a-WNiSiB (atomic ratio W:Ni:Si:B = 63:6:16:15) by ML-DFT (r2SCAN) (remark: a learned potential made the glass; the modulus is about 15% above a fully relaxed glass's) -> Young's modulus 242 GPa
K7CuTa4P4O24 [No. 81] by ML-DFT (r2SCAN) -> modulus of rigidity 45.8 GPa